Machine-learning estimates, not calculations

Formula, Functional, Remark, Ideal work of separation [J m⁻²]
tetragonal BiOCl(001) on α-CaF2(111), ML-predicted r2SCAN+rVV10, -, 0.2
cubic LaPb3(100) on body-centered cubic Na(110), ML-predicted r2SCAN+rVV10, -, 1.06
Pt3Sn(111) on Mo-ended Mo3Si(110) (A15 structure), ML-predicted r2SCAN+rVV10, "this method has passed no lab check, and failed one on pairs that react", 3.96
Cmcm SrSn(010) on C2/m NbAs2(20-1), ML-predicted r2SCAN+rVV10, -, 1.33
Pm-3m NdZn(100) on P63mc CdSe(11-20), ML-predicted r2SCAN+rVV10, this method failed a lab check: work of separation, 1.73
tetragonal Mn2Au(110) on foordite SnNb2O6(100), ML-predicted r2SCAN+rVV10, this method failed a lab check: work of separation, 0.99
Al(111) on Sr2TiO4(001) (K2NiF4 type), ML-predicted r2SCAN+rVV10, this method failed a lab check: a work of adhesion's change between two substrates, 1.07
CsCl-type TiTc(110) on trigonal SiO2(10-10), ML-predicted r2SCAN+rVV10, this method failed a lab check: work of separation, 3.29